ML estimates for possibly hypothetical materials

Within ML-r2SCAN, monoclinic CaTaO₂N (P2₁/m) (remark: without LO-TO splitting) is found to have a maximum zone-center phonon frequency (no LO-TO splitting) of 920 cm⁻¹. Within ML-r2SCAN, rhombohedral Sr₃Sc(BO₃)₃ (R3̄) (remark: without LO-TO splitting) is found to have a maximum zone-center phonon frequency (no LO-TO splitting) of 1319 cm⁻¹. Within ML-r2SCANh, monoclinic Gd₆Sc₂Te₃Se₉ (C2/m) (remark: without LO-TO splitting) is found to have a maximum zone-center phonon frequency (no LO-TO splitting) of 241 cm⁻¹. triclinic LiPr₂OsO₆ (P1̄) was studied in ML-r2SCAN0 (remark: without LO-TO splitting), where its maximum zone-center phonon frequency (no LO-TO splitting) equals 761 cm⁻¹.